Values estimated by a neural network.

Formula & Functional & Remark & Gate threshold voltage shift [V] \\
\hline
amorphous SiO$_{2}$/HfO$_{2}$ with a dipole layer of Gd oxide (3.6×10¹⁴ cations/cm²) & ML-r²SCAN & a learned potential made the glass; this method failed a lab check; the HfO2 is largely crystalline & -0.45 \\
amorphous SiO$_{2}$/HfO$_{2}$ with a mixed-oxide dipole layer (50% Dy, 50% Lu) & ML-r²SCAN & a learned potential made the glass; this method failed a lab check; the HfO2 is largely crystalline & -0.31 \\